Predictions of a model fitted to DFT for possibly hypothetical materials (not first-principles results).

Calculations on Ti3GaO (Cmcm, #63) with ML-r²SCAN yield a G of 90 GPa. Calculations on Co3MnO4 (Pmn21, #31) with ML-r2SCAN+U and HSE06 yield a static relative permittivity of 9.1. With ML-r²SCAN, we obtain for CrIn2 (P63/mmc, #194) a plasma energy ħω_p of 3.26 eV. With ML-r2SCAN with HSE06 band edges, we obtain for 3C-SiC(001) with a Nb3Pb overlayer (remark: this method failed a lab check) a Schottky barrier to the conduction band of 0.37 eV. With an ML model of a dielectric-dependent hybrid+SOC, we obtain for the BiIn0.25Sc0.75O3/potassium niobate heterojunction grown on PbTiO3(001) (remark: this method failed a lab check) a barrier height for holes going from BiSc0.75In0.25O3 to KNbO3 of 0.87 eV. With ML-HSE06+SOC, we obtain for C/Si0.96875Ge0.03125 on Si0.5Ge0.5(001) (remark: this method failed a lab check) a barrier height for electrons going from C to Si0.96875Ge0.03125 of -1.05 eV. Calculations on tantalum diffusion via vacancies in Ta2Nb (P-31m, #162) (path: the easiest) with ML-r2SCAN on a learned potential's paths yield a diffusion energy barrier of 0.95 eV. Calculations on the 1L-SnS/platinum ditelluride interface with ML-r2SCAN+rVV10 with HSE06 band edges (remark: this method failed a lab check) yield a Schottky barrier to the conduction band of 1.15 eV. With ML-r²SCAN, we obtain for V_{N}⁰ in Hf4InN2 (Cmcm, #63) (N-rich regime) a ΔEf of 4.04 eV. Calculations on the (10-17) surface plane of Ba6Bi2SeF20 (R-3m, #166) with ML-r²SCAN yield an IP of 5.81 eV. Calculations on FeAlSi (I4mm, #107) with ML-r²SCAN yield a plasma energy ħω_p of 3.50 eV. Calculations on Cs5SnBi2As (Pnma, #62) with ML-r2SCAN+rVV10 yield a r2SCAN-BTE orientationally averaged lattice thermal conductivity at 300 K in the isotopically pure limit of 0.247 W/m-K. With ML-HSE06, we obtain for Ca5I2O12 (P1, #1) a predicted electronic band gap of 4.41 eV. Calculations on In12Hg3Te11Se10S6 (P-1) with ML-r²SCAN yield a G of 11.6 GPa. Calculations on Sn3Pd7Al2 (R-3m, #166) with ML-r²SCAN yield a G of 40.2 GPa. Calculations on CsCdSb (P63/mmc, #194) with ML-r2SCAN+rVV10 yield an average electron effective mass of 0.082 m0.